Surrogate-model predictions

## hexagonal YSi2(10-11) grown on ZnSnF6(01-12)
ML-predicted r²SCAN+rVV10 results
remark: this method failed a lab check: work of separation
work per unit area to separate the interface into two free surfaces: 0.6 J m-2

## Sc(0001)/VC(001)
ML-predicted r²SCAN+rVV10 results
remark: this method has passed no lab check, and failed one on pairs that react
reversible work per unit area to separate the interface into two free surfaces: 3.6 J m-2

## PrHg(111) grown on Ti2N(210)
ML-predicted r²SCAN+rVV10 results
work per unit area to separate the interface into two free surfaces: 2.5 J m-2

## R-3c Ti2O3(11-20) on I4/mmm In(110)
ML-predicted r²SCAN+rVV10 results
work per unit area to separate the interface into two free surfaces: 0.9 J m-2

## I-42d CaGeN2(001) on Fm-3m HgF2(100)
ML-predicted r²SCAN+rVV10 results
work per unit area to separate the interface into two free surfaces: 2.9 J m-2

## ScB2(10-11) grown on InGaSb2(100) [zincblende (110)]
ML-predicted r²SCAN+rVV10 results
remark: this method failed a lab check: work of separation
work per unit area to separate the interface into two free surfaces: 1.6 J m-2

## Pd3B(001) grown on Ti2GaN(10-10)
ML-predicted r²SCAN+rVV10 results
work per unit area to separate the interface into two free surfaces: 2.4 J m-2

## Pbcn FeAl3Si2(100) on I4/mmm La2O2Te(103)
ML-predicted r²SCAN+rVV10 results
remark: this method failed a lab check: work of separation
work per unit area to separate the interface into two free surfaces: 1.1 J m-2

## Fm-3m NaCl(100) on I-42m Cu2CdGeTe4(001)
ML-predicted r²SCAN+rVV10 results
work per unit area to separate the interface into two free surfaces: 0.2 J m-2

## Fm-3m Na2Se(111) on C2/m Sc2Si2O7(010)
ML-predicted r²SCAN+rVV10 results
work per unit area to separate the interface into two free surfaces: 1.2 J m-2

## CoSi2(111) grown on CaMg2As2(10-11)
ML-predicted r²SCAN+rVV10 results
remark: this method failed a lab check: work of separation
work per unit area to separate the interface into two free surfaces: 1 J m-2

## Cu(100) grown on AgCuS(010)
ML-predicted r²SCAN+rVV10 results
remark: this method failed a lab check: work of separation
work per unit area to separate the interface into two free surfaces: 2.1 J m-2

## SrN6(001) grown on YCuO2(11-22)
ML-predicted r²SCAN+rVV10 results
work per unit area to separate the interface into two free surfaces: 0.9 J m-2

## tetragonal BaTiO3(110) grown on CdSnP2(110)
ML-predicted r²SCAN+rVV10 results
work per unit area to separate the interface into two free surfaces: 1.1 J m-2

## Nb4O5(100) grown on NbIr3(110)
ML-predicted r²SCAN+rVV10 results
work per unit area to separate the interface into two free surfaces: 4.7 J m-2

## Mo3Ge(100) grown on CaIn2P2(0001)
ML-predicted r²SCAN+rVV10 results
remark: this method failed a lab check: work of separation
work per unit area to separate the interface into two free surfaces: 2.7 J m-2